Surrogate-model predictions

| Formula | Symmetry | System | Theory | Result |
|---|---|---|---|---|
| zinc blende Si$_{0.5}$Ge$_{0.5}$ | - | pair made of Si-site Re and Si-site As, an ordered alloy | surrogate HSE06 | binding energy (positive if they attract) (As_Si(+1) + Re_Si(-1) → As_Si–Re_Si(0)) 0.38 eV |
| GaN | - | pair made of O in an interstitial position and Fe in an interstitial position | estimated HSE06 | binding energy (positive if they attract) (between neutral defects) 1.34 eV |
| Si | - | pair made of Co in an interstitial position and a substitutional Au impurity | ML-estimated HSE06 | binding energy (positive if they attract) (Au_Si(-1) + Co_i(+1) → Au_Si–Co_i(0)) 1.04 eV |
| zircon (ZrSiO$_4$) | - | pair made of Be in an interstitial position and Si-site Sn | ML-HSE06 | binding energy (positive if they attract) (Sn_Si(-2) + Be_i(0) → Sn_Si–Be_i(-2)) 0.98 eV |
| InGaZnO4 | P2/m | Sn on Zn's site next to a vacancy of Zn, an ordered alloy | ML-predicted HSE06 | binding energy (positive if they attract) (Fermi level at mid-gap) 1.76 eV |
| HfSiO4 | I41/amd | Zn on Hf's site next to a vacancy of Si | estimated HSE06 | binding energy (positive if they attract) (Fermi level at mid-gap) -1.85 eV |
| wurtzite BeO | P6$_3$mc | pair made of Cu in an interstitial position and Be-site Re | ML-estimated HSE06 | binding energy (positive if they attract) (Re_Be(0) + Cu_i(+1) → Re_Be–Cu_i(+1)) 1.11 eV |
| theta-Al$_2$O$_3$ | - | pair made of Al-site Sn and Al-site Na | estimated HSE06 | binding energy (positive if they attract) (Fermi level at mid-gap) 1.12 eV |
| CuAu-type In$_{0.5}$Ga$_{0.5}$As | - | pair made of In-site Ti and Ga-site Ca, an ordered alloy | ML-estimated HSE06 | binding energy (positive if they attract) (Fermi level at the valence band's top) 0.39 eV |
| beta-Ga2O3 | C2/m | Ca on Ga's site next to interstitial Ni | ML-HSE06 | binding energy (positive if they attract) (Ca_Ga(-1) + Ni_i(+2) → Ca_Ga–Ni_i(+1)) 1.1 eV |
| low quartz (SiO$_2$) | - | pair made of Si-site Zr and Si-site Li | estimated HSE06 | binding energy (positive if they attract) (Li_Si(+1) + Zr_Si(0) → Li_Si–Zr_Si(+1)) 1.64 eV |
| cubic ZnS | - | pair made of Zn-site Sb and Zn-site B | ML-predicted HSE06 | binding energy (positive if they attract) (B_Zn(+1) + Sb_Zn(+1) → B_Zn–Sb_Zn(+2)) -0.11 eV |
| 2H-WSe2 | P63/mmc | N on Se's site next to Sc on W's site | ML-predicted HSE06 | binding energy (positive if they attract) (N_Se(-1) + Sc_W(-1) → N_Se–Sc_W(-2)) 0.04 eV |
| HfO2 | Pca21 | interstitial Fe next to interstitial Ni | estimated HSE06 | binding energy (positive if they attract) (Fe_i(-2) + Ni_i(-1) → Fe_i–Ni_i(-3)) 0.46 eV |
| m-ZrO$_2$ | - | pair made of Li in an interstitial position and O-site F | ML-estimated HSE06 | binding energy (positive if they attract) (Fermi level at the conduction band's bottom) 0.27 eV |
| argutite (GeO$_2$) | - | pair made of Ni in an interstitial position and Cr in an interstitial position | ML-estimated HSE06 | binding energy (positive if they attract) (between neutral defects) 0.87 eV |
| cubic Y2O3 | Ia-3 | C on Y's site next to interstitial O | estimated HSE06 | binding energy (positive if they attract) (C_Y(+2) + O_i(+1) → C_Y–O_i(+3)) 0.98 eV |
| β-Si$_3$N$_4$ | P6$_3$/m | pair made of H in an interstitial position and Si-site Ca | estimated HSE06 | binding energy (positive if they attract) (Ca_Si(0) + H_i(+1) → Ca_Si–H_i(+1)) 1.26 eV |
| AlN | - | pair made of N-site C and N-site As | estimated HSE06 | binding energy (positive if they attract) (As_N(0) + C_N(0) → As_N–C_N(0)) 0.74 eV |
| ceria (CeO$_2$) | Fm$\bar{3}$m | pair made of a Ce monovacancy and Ce-site Nb | ML-estimated HSE06 | binding energy (positive if they attract) (Fermi level at mid-gap) 1.17 eV |
| rutile TiO2 | P42/mnm | As on O's site next to In on Ti's site | surrogate HSE06 | binding energy (positive if they attract) (As_O(-1) + In_Ti(-1) → As_O–In_Ti(-2)) 0.03 eV |
| cubic diamond (C) | - | pair made of a substitutional Re impurity and a substitutional N impurity | surrogate HSE06 | binding energy (positive if they attract) (N_C(+1) + Re_C(+1) → N_C–Re_C(+2)) 1.42 eV |
| 4H-SiC | P63mc | Al on Si's site next to Pd on C's site | surrogate HSE06 | binding energy (positive if they attract) (Al_Si(-1) + Pd_C(+2) → Al_Si–Pd_C(+1)) 1.55 eV |
| zinc-blende GaSb | F-43m | Ag on Ga's site next to Mg on Ga's site | estimated HSE06 | binding energy (positive if they attract) (Ag_Ga(-2) + Mg_Ga(-1) → Ag_Ga–Mg_Ga(-3)) -0.43 eV |